At the ML-r2SCAN level, Y2NiPdAl4 in Amm2, orthorhombic shows a product of resistivity and mean free path of 18.6 ×10⁻¹⁶ Ω m².